# A fitted model's guesses for real and hypothetical materials

When Sr3SbN in P63/mmc is calculated with ML-r²SCAN and r²SCAN+rVV10, the static dielectric constant κ is 24. When tetragonal MgIn2P4 in I-42d is calculated with ML-r²SCAN and r²SCAN+rVV10, the static dielectric constant κ is 14. When tetragonal CaYSe2F in P4/mmm is calculated with ML-r²SCAN and r²SCAN+rVV10, the static dielectric constant κ is 23. We ran ML-r²SCAN+U and HSE06 on Sr3TeV2O9 in C2/m and found that its static dielectric constant κ is 28. We ran ML-r²SCAN on YBS3O12 in Pbam and found that its static dielectric constant κ is 5.9. When triclinic KRb2Nb3O9 in P-1 is calculated with ML-r²SCAN, the static dielectric constant κ is 13. We ran ML-r²SCAN+U and HSE06 on MgFeP2O7 in P-1 and found that its static dielectric constant κ is 7. We ran ML-r²SCANh on cubic Ac2Pt2O7 in Fd-3m and found that its static dielectric constant κ is 15. When triclinic Fr3CsNi4I12 in P-1 is calculated with ML-r²SCAN+U+rVV10 and HSE06, the static dielectric constant κ is 8. We ran ML-r²SCAN+U, with HSE06's ε∞ on monoclinic Bi2NiSnS6 in P21/c and found that its static dielectric constant κ is 36. We ran ML-r²SCAN and r²SCAN+rVV10 on NaH4ClO6·H2O in P-1 and found that its static dielectric constant κ is 4.5. When hexagonal Sr5Ge3As2P2 in P-6m2 is calculated with ML-r²SCAN, the static dielectric constant κ is 15. When triclinic MnV(PO4)2F2 in P-1 is calculated with ML-r²SCAN+U and HSE06, the static dielectric constant κ is 16. When Cs2HoH4SI3 in Pca21 is calculated with ML-r²SCAN+rVV10 and HSE06, the static dielectric constant κ is 7. When triclinic CdZnMo3O8 in P1 is calculated with ML-r²SCAN+U and HSE06, the static dielectric constant κ is 14. When trigonal Sr2CaS3 in P-3m1 is calculated with ML-r²SCAN and r²SCAN+rVV10, the static dielectric constant κ is 11.